formula, method, remark, result
orthorhombic InS(010) covered by monoclinic La₂Si₂O₇(011), ML-r2SCAN+rVV10 with HSE06 band edges, -, valence band offset E_v(La₂Si₂O₇) − E_v(InS) -1.02 eV
PbFCl-type BaHCl(001) covered by zinc-blende AlSb(110), ML-r2SCAN+rVV10 with HSE06 band edges, -, valence band offset E_v(AlSb) − E_v(BaHCl) 1.90 eV
"F-43m GaSb(110) on Fm-3m NaF(100), fit 2", ML-r2SCAN+rVV10 with HSE06 band edges, -, valence band offset E_v(GaSb) − E_v(NaF) 4.82 eV
rhombohedral RbHoSe₂(10-11) covered by orthorhombic Ag₃AsS₄(010), ML-r2SCAN+rVV10 with HSE06 band edges, 4f levels left out, valence band offset E_v(Ag₃AsS₄) − E_v(RbHoSe₂) -0.30 eV
Fd-3m Gd2Sn2O7(110) on P4mm BaTiO3(110), ML-r2SCAN+rVV10 with HSE06 band edges, 4f levels left out, valence band offset E_v(Gd₂Sn₂O₇) − E_v(BaTiO₃) -0.49 eV
α-CdP₂(100) covered by cubic KZnF₃(100), ML-r2SCAN+rVV10 with HSE06 band edges, -, valence band offset E_v(KZnF₃) − E_v(CdP₂) -3.19 eV
Fm-3m PbSe(110) on Pnma YAlO3(001), ML-r2SCAN+rVV10 with HSE06 band edges, -, valence band offset E_v(PbSe) − E_v(YAlO₃) 2.87 eV
orthorhombic ScAlN₂(010) [wurtzite (10-10)] covered by cubic ZnS(100), ML-r2SCAN+rVV10 with HSE06 band edges, -, valence band offset E_v(ZnS) − E_v(ScAlN₂) 0.19 eV